According to ML-r2SCAN+rVV10, an orthorhombic Sr₃As₄(010)/cubic TiN(100) junction, fit 2 (remark: this method failed a lab check) has a work of separation of 0.7 J/m².
At the ML-r2SCAN with HSE06 band edges level, SrSi on ZnTe(001) (remark: this method failed a lab check) shows an electron barrier of 0.6 eV.
At the ML-DFT-r2SCAN level, SnSrBa₂ (space group P4/mmm) shows a bulk modulus of 18 GPa.
At the ML-DFT-r2SCAN level, BeP2O6 (space group I-42d) shows an energy of formation of -2.5 eV per atom.